Estimated by a model fitted to DFT

With ML-estimated DFT-HSE06, we obtain for diffusion of interstitial vanadium in rutile SnO2 (2+ charge state) a migration barrier of 1 eV. Calculations on the +3 state of the Ru interstitial in cubic BN with ML-r2SCAN yield a diffusion barrier of 2.67 eV. With ML-r2SCAN, we obtain for Si substituting O and migrating via a O vacancy in charge state -2 in β-Ga2O3 a hopping barrier for long-range diffusion of 3.79 eV. With ML-estimated HSE06, we obtain for interstitial I diffusion in HfO2 (space group Pca21) (polar orthorhombic, charge +1) a migration energy of 1.26 eV. Calculations on N migration by the interstitial mechanism in Al2O3 (space group C2/m) (θ-phase, charge +3) with surrogate r2SCAN yield a rate-limiting migration barrier of 1.21 eV. With ML-r2SCAN, we obtain for P_i, q = 0 in SiO2 (α-quartz) a migration barrier of 1.12 eV. Calculations on interstitial Sb atoms carrying total charge +3 in GeO2 (rutile) with surrogate HSE06 yield a migration energy of 1.7 eV. With ML-predicted r2SCAN, we obtain for S_O bound to a nearest-neighbour O vacancy in charge state -2 in Sc2O3 (space group Ia-3) (bixbyite) a migration barrier of 3.35 eV. Calculations on Zr_Ga + V_Ga complex, q = +4 in GaSb (zinc-blende) with ML-estimated HSE06 yield a migration enthalpy of 1.96 eV. Calculations on Y substituting Ti and migrating via a Ti vacancy carrying total charge -5 in anatase TiO2 with surrogate r2SCAN yield a kinetic barrier to long-range diffusion of 2.23 eV. With estimated r2SCAN, we obtain for La on the Zn site paired with a Zn vacancy, q = -1 in ZnO (wurtzite) a migration barrier of 1.66 eV. Calculations on migration of the vanadium interstitial in tetragonal ZrO2 (space group P42/nmc) (net charge +5) with estimated DFT-HSE06 yield a migration barrier of 2.39 eV. With estimated r2SCAN, we obtain for the Co interstitial with charge +1 in rhombohedral LaAlO3 a rate-limiting migration barrier of 2.14 eV. With estimated HSE06, we obtain for the 0 state of Co_Si–V_Si pair in 3C-SiC a migration enthalpy of 4.74 eV. With ML-predicted HSE06, we obtain for interstitial Sn atoms with charge +4 in rhombohedral LiTaO3 a migration barrier of 3.22 eV. With ML-estimated r2SCAN, we obtain for Ti(i), q = +3 in zinc-blende CdTe a rate-limiting migration barrier of 1.18 eV.